ML-r2SCAN predicts that the amorphous SiO2/HfO2 interface modified by an oxide layer of 50 at.% V and 50 at.% W on a cation basis (remark: a learned potential made the glass; this method failed a lab check; the HfO2 is largely crystalline) has a ΔVT of -0.22 V. ML-r2SCAN predicts that the amorphous SiO2/HfO2 interface modified by an oxide layer of 75 at.% Pb and 25 at.% Ca on a cation basis (remark: a learned potential made the glass; this method failed a lab check; the HfO2 is largely crystalline) has a ΔVT of -0.91 V. ML-r2SCAN gives the amorphous SiO2/HfO2 interface modified by an oxide layer of 50 at.% Na and 50 at.% W on a cation basis (remark: a learned potential made the glass; this method failed a lab check; the HfO2 is largely crystalline) a ΔVT of -1.01 V. ML-r2SCAN predicts that amorphous SiO2/HfO2 with an oxide layer of 75% Cs and 25% Pm (remark: a learned potential made the glass; this method failed a lab check; the HfO2 is largely crystalline) has a ΔVT of -1.82 V. ML-r2SCAN gives the amorphous SiO2/HfO2 interface modified by an oxide layer of 75 at.% Pm and 25 at.% Ce on a cation basis (remark: a learned potential made the glass; this method failed a lab check; the HfO2 is largely crystalline) a ΔVT of -0.53 V. ML-r2SCAN predicts that the amorphous SiO2/HfO2 interface modified by an oxide layer of 75 at.% Y and 25 at.% Dy on a cation basis (remark: a learned potential made the glass; this method failed a lab check; the HfO2 is largely crystalline) has a ΔVT of -0.39 V. ML-r2SCAN gives the amorphous SiO2/HfO2 interface modified by an oxide layer of 50 at.% Ge and 50 at.% Y on a cation basis (remark: a learned potential made the glass; this method failed a lab check; the HfO2 is largely crystalline) a ΔVT of -0.19 V. ML-r2SCAN gives a-SiO2/ZrO_x/a-HfO2 (3.6×10¹⁴ Zr atoms/cm² in the interlayer) (remark: a learned potential made the glass; this method failed a lab check; the HfO2 is largely crystalline) a ΔVT of -0.09 V. ML-r2SCAN predicts that the amorphous SiO2/HfO2 interface modified by an oxide layer of 75 at.% Ca and 25 at.% Mo on a cation basis (remark: a learned potential made the glass; this method failed a lab check; the HfO2 is largely crystalline) has a ΔVT of -0.67 V. ML-r2SCAN gives the amorphous SiO2/HfO2 interface modified by an oxide layer of 50 at.% Al and 50 at.% Mo on a cation basis (remark: a learned potential made the glass; this method failed a lab check; the HfO2 is largely crystalline) a ΔVT of 0.03 V. ML-r2SCAN predicts that amorphous SiO2/HfO2 with an oxide layer of 75% Ir and 25% Sc (remark: a learned potential made the glass; this method failed a lab check; the HfO2 is largely crystalline) has a ΔVT of -0.33 V. ML-r2SCAN predicts that the amorphous SiO2/HfO2 interface modified by an oxide layer of 75 at.% W and 25 at.% Ho on a cation basis (remark: a learned potential made the glass; this method failed a lab check; the HfO2 is largely crystalline) has a ΔVT of -0.18 V. ML-r2SCAN predicts that amorphous SiO2/HfO2 with an oxide layer of 50% Tc and 50% Ta (remark: a learned potential made the glass; this method failed a lab check; the HfO2 is largely crystalline) has a ΔVT of -0.25 V. ML-r2SCAN predicts that a-SiO2/NdO_x/a-HfO2 (remark: a learned potential made the glass; this method failed a lab check; the HfO2 is largely crystalline) has a ΔVT of -0.57 V. ML-r2SCAN predicts that the amorphous SiO2/HfO2 interface modified by an oxide layer of 75 at.% Li and 25 at.% In on a cation basis (remark: a learned potential made the glass; this method failed a lab check; the HfO2 is largely crystalline) has a ΔVT of -0.76 V. ML-r2SCAN gives the a-SiO2/a-HfO2 heterostructure with a ternary oxide interlayer of 50 cation% Sr and 50 cation% Tm at a cation sheet density of 3.6×10¹⁴ cm⁻² (remark: a learned potential made the glass; this method failed a lab check; the HfO2 is largely crystalline) a ΔVT of -0.76 V.